# Neural-network predictions for materials that may not exist (not first-principles results)

Calculations on amorphous Nb90Al10 oxide with ML-r2SCAN+rVV10 (remark: a learned potential made the glass) yield a formation energy of -2.87 eV/atom.
With ML-r2SCAN, we obtain for Co₈₆Ni₈Ta₆ amorphous alloy (remark: a learned potential made the glass) a formation energy of 0.09 eV/atom.
With ML-r2SCAN+rVV10, we obtain for amorphous 48.8ZrO₂–16.9La₂O₃–26.2TeO₂–8.1Nb₂O₅ (mol%) (remark: a learned potential made the glass) a formation energy of -3.04 eV/atom.
Calculations on a-Zr₀.₉₃Al₀.₀₇O₀.₉₀₂N₀.₇₀₉ with ML-r2SCAN+rVV10 (remark: a learned potential made the glass) yield a formation energy of -2.71 eV/atom.
With ML-r2SCAN+rVV10, we obtain for a-N₅₀Si₄₀H₁₀ (3.084 g/cc) (remark: a learned potential made the glass) a formation energy of -0.92 eV/atom.
With ML-r2SCAN+rVV10, we obtain for amorphous Al84Ti16 oxide (remark: a learned potential made the glass) a formation energy of -3.25 eV/atom.
Calculations on amorphous Hf68Ti32 oxynitride with 18% N with ML-r2SCAN+rVV10 (remark: a learned potential made the glass) yield a formation energy of -3.24 eV/atom.
Calculations on Fe₇₃Co₁₄B₉Si₄ amorphous alloy with ML-r2SCAN (remark: a learned potential made the glass) yield a formation energy of 0.04 eV/atom.
Calculations on amorphous Ni89Zr11 with ML-r2SCAN (remark: a learned potential made the glass) yield a formation energy of -0.07 eV/atom.
Calculations on amorphous Ge27Sb17Te28Se28 with ML-r2SCAN+rVV10 (remark: a learned potential made the glass) yield a formation energy of -0.06 eV/atom.
With ML-r2SCAN+rVV10, we obtain for amorphous 35.9Al₂O₃–20.3B₂O₃–35.9CaO–7.8GeO₂ (mol%) (remark: a learned potential made the glass) a formation energy of -3.01 eV/atom.
Calculations on amorphous Ta91Fe9 oxide with ML-r2SCAN+rVV10 (remark: a learned potential made the glass) yield a formation energy of -2.98 eV/atom.
Calculations on a-Si₀.₇₄Nb₀.₂₆O₀.₆₉₃N₀.₉₅₈ with ML-r2SCAN+rVV10 (remark: a learned potential made the glass) yield a formation energy of -1.78 eV/atom.
With ML-r2SCAN+rVV10, we obtain for amorphous 63.1B₂O₃–17.5Nb₂O₅–13.6Al₂O₃–5.8SiO₂ (mol%) (remark: a learned potential made the glass) a formation energy of -2.66 eV/atom.
With ML-r2SCAN+rVV10, we obtain for a-C₅₇B₃₀N₁₃ (3.372 g/cc) (remark: a learned potential made the glass) a formation energy of 0.31 eV/atom.
With ML-r2SCAN, we obtain for amorphous Fe40Al44Si16 (remark: a learned potential made the glass) a formation energy of -0.07 eV/atom.